Machine-learning estimates, not calculations

Calculations on Zr$_3$Te (110) on top of scandium monogermanide (010) with ML-predicted r2SCAN+rVV10 yield an ideal work of separation of 2.92 J m-2.

With ML-predicted r2SCAN+rVV10, we obtain for F-43m ZnSe(110) on Fm-3m Mg2Ge(110) an ideal work of separation of 0.69 J m-2.

Calculations on yttrium iodide (0001) on top of calcium molybdate (112) with ML-predicted r2SCAN+rVV10 yield an ideal work of separation of 0.25 J m-2.

Calculations on tin (101) on top of indium disilicate (010) with ML-predicted r2SCAN+rVV10 (remark: this method failed a lab check: work of separation) yield an ideal work of separation of 1.47 J m-2.

With ML-predicted r2SCAN+rVV10, we obtain for gold(III) oxide (010) on top of rhombohedral lanthanum aluminate (10$\bar{1}$4) an ideal work of separation of 2.56 J m-2.

With ML-predicted r2SCAN+rVV10, we obtain for magnesium (10$\bar{1}$0) on top of SrPd$_5$ (11$\bar{2}$1) an ideal work of separation of 2.91 J m-2.

Calculations on scandium trialuminide (100) on top of tantalum monoboride (010) with ML-predicted r2SCAN+rVV10 yield an ideal work of separation of 3.9 J m-2.

With ML-predicted r2SCAN+rVV10, we obtain for ThIr$_5$ (0001) on top of platinum digermanide (101) an ideal work of separation of 3.68 J m-2.

Calculations on LuPd (110) on top of pentatungsten trisilicide (100) with ML-predicted r2SCAN+rVV10 yield an ideal work of separation of 2.44 J m-2.

Calculations on lead sulfide (100) on top of KInTe$_2$ (110) with ML-predicted r2SCAN+rVV10 yield an ideal work of separation of 0.44 J m-2.

With ML-predicted r2SCAN+rVV10, we obtain for indium (101) on N-terminated Ti$_3$AlN (001) (remark: this method has passed no lab check, and failed one on pairs that react) an ideal work of separation of 1.81 J m-2.

Calculations on NiMnSb (100) on top of lanthanum monoselenide (100) with ML-predicted r2SCAN+rVV10 yield an ideal work of separation of 2.19 J m-2.